Sc3SiN3 in Pm-3m, No. 221 / ML-r²SCAN / atomic volume 12 Å3/atom
InNbBr6 in P312, No. 149 / ML-r2SCAN+rVV10 / atomic volume 33 Å3/atom
Ti2CN in P-4m2 / ML-r²SCAN / atomic volume 9.9 Å3/atom
Li3Ir2 in P-1, No. 2 / ML-r²SCAN / atomic volume 14 Å3/atom
Ca3BiO3Br3 in Pnma, No. 62 / ML-r²SCAN / atomic volume 23 Å3/atom
TiNi8 in I4/mmm, No. 139 / ML-r²SCAN / atomic volume 11 Å3/atom
In4Ni2MoO11 in P-1, No. 2 / ML-r²SCAN / atomic volume 12 Å3/atom
NbAg4Zn5 in P4/mmm / ML-r²SCAN / atomic volume 16 Å3/atom
Li14Au5B10C10 in R-3m, No. 166 / ML-r2SCAN+D4 / atomic volume 10 Å3/atom
Al2YTe4 in I-42d, No. 122 / ML-r2SCAN+rVV10 / atomic volume 31 Å3/atom
C12H24AgI3Se6 in C2/m, No. 12 / ML-r2SCAN+rVV10 / atomic volume 13 Å3/atom
Cu2AuSbO6 in Ibca, No. 73 / ML-r2SCAN+rVV10 / atomic volume 12 Å3/atom